Machine-learning estimates for materials that may not exist (not first-principles results).

When Sc3RuC4 on α-Ga2O3(0001) is calculated with ML-r2SCAN with HSE06 band edges (remark: this method failed a lab check), the barrier height ΦBn is -0.09 eV. When LaC2 in contact with Ge (110) is calculated with ML-r2SCAN with HSE06 band edges (remark: this method failed a lab check), the barrier height ΦBn is 0.52 eV. We ran ML-r2SCAN with HSE06 band edges on ZrCr2 in contact with GaAs (001) (remark: this method failed a lab check) and found that its barrier height ΦBn is 0.55 eV. When Mg2Y in contact with SiGe (110) is calculated with ML-r2SCAN with HSE06 band edges (remark: this method failed a lab check), the barrier height ΦBn is 0.55 eV. We ran ML-r2SCAN with HSE06 band edges on Nb3Au2 in contact with Ge (110) (remark: this method failed a lab check) and found that its barrier height ΦBn is 0.57 eV. We ran ML-r2SCAN with HSE06 band edges on ScB12 on F-terminated diamond(001) (remark: this method failed a lab check) and found that its barrier height ΦBn is 1.10 eV. When Ir2Si in contact with InGaAs2 (001) is calculated with ML-r2SCAN with HSE06 band edges (remark: this method failed a lab check), the barrier height ΦBn is 0.01 eV. When Sc2Sb in contact with 4H-SiC (0001) is calculated with ML-r2SCAN with HSE06 band edges (remark: this method failed a lab check), the barrier height ΦBn is 1.10 eV. When ScCu2Ga in contact with F-terminated diamond (110) is calculated with ML-r2SCAN with HSE06 band edges (remark: this method failed a lab check), the barrier height ΦBn is 0.73 eV. When MoB in contact with ZnO (000-1) is calculated with ML-r2SCAN with HSE06 band edges (remark: this method failed a lab check), the barrier height ΦBn is -0.18 eV. When HfNi2Ga on InP(001) is calculated with ML-r2SCAN with HSE06 band edges (remark: this method failed a lab check), the barrier height ΦBn is 0.25 eV. We ran ML-r2SCAN with HSE06 band edges on V in contact with ZnO (0001) (remark: this method failed a lab check) and found that its barrier height ΦBn is -0.56 eV. When YSn3 on N-terminated diamond(001) is calculated with ML-r2SCAN with HSE06 band edges (remark: this method failed a lab check), the barrier height ΦBn is 3.40 eV. When YIn in contact with SiGe (001) is calculated with ML-r2SCAN with HSE06 band edges (remark: this method failed a lab check), the barrier height ΦBn is 0.33 eV. When ScAl3 in contact with Si (001) is calculated with ML-r2SCAN with HSE06 band edges (remark: this method failed a lab check), the barrier height ΦBn is 0.20 eV. When Ru2B3 on O-terminated diamond(001) is calculated with ML-r2SCAN with HSE06 band edges (remark: this method failed a lab check), the barrier height ΦBn is 3.25 eV. We ran ML-r2SCAN with HSE06 band edges on ErAu2 in contact with InGaAs2 (001) (remark: this method failed a lab check; 4f levels left out) and found that its barrier height ΦBn is -0.35 eV. We ran ML-r2SCAN with HSE06 band edges on Zr2Si on β-Ga2O3(001) (remark: this method failed a lab check) and found that its barrier height ΦBn is -0.05 eV. We ran ML-r2SCAN with HSE06 band edges on Mo3S4 in contact with Ge (001) (remark: this method failed a lab check) and found that its barrier height ΦBn is 0.52 eV. We ran ML-r2SCAN with HSE06 band edges on BePd in contact with InGaAs2 (001) (remark: this method failed a lab check) and found that its barrier height ΦBn is -0.01 eV. We ran ML-r2SCAN with HSE06 band edges on ScCo2 in contact with 4H-SiC (000-1) (remark: this method failed a lab check) and found that its barrier height ΦBn is 1.34 eV. When Ti3Pt5 in contact with diamond (111) is calculated with ML-r2SCAN with HSE06 band edges (remark: this method failed a lab check), the barrier height ΦBn is 4.00 eV. When LaPd5 on ZnO(0001) is calculated with ML-r2SCAN with HSE06 band edges (remark: this method failed a lab check), the barrier height ΦBn is -0.60 eV. We ran ML-r2SCAN with HSE06 band edges on Sc5Si3 in contact with Si (001), with segregated Sr (remark: this method failed a lab check) and found that its barrier height ΦBn is 0.11 eV. When Ta2B in contact with 3C-SiC (110) is calculated with ML-r2SCAN with HSE06 band edges (remark: this method failed a lab check), the barrier height ΦBn is 0.46 eV. We ran ML-r2SCAN with HSE06 band edges on Ta5As4 in contact with AlGaN2 (0001) (remark: this method failed a lab check) and found that its barrier height ΦBn is 1.40 eV. We ran ML-r2SCAN with HSE06 band edges on Sc3FeC4 in contact with AlAs (001) (remark: this method failed a lab check) and found that its barrier height ΦBn is 0.55 eV. We ran ML-r2SCAN with HSE06 band edges on BaSi in contact with diamond (111) (remark: this method failed a lab check) and found that its barrier height ΦBn is 3.80 eV. We ran ML-r2SCAN with HSE06 band edges on YB2 in contact with AlGaN2 (0001) (remark: this method failed a lab check) and found that its barrier height ΦBn is 1.10 eV. When PdTe in contact with AlGaN2 (0001) is calculated with ML-r2SCAN with HSE06 band edges (remark: this method failed a lab check), the barrier height ΦBn is 1.33 eV. We ran ML-r2SCAN with HSE06 band edges on PtTe in contact with GaN (000-1) (remark: this method failed a lab check) and found that its barrier height ΦBn is 2.03 eV. When YC2 in contact with c-BN (001) is calculated with ML-r2SCAN with HSE06 band edges (remark: this method failed a lab check), the barrier height ΦBn is 3.19 eV.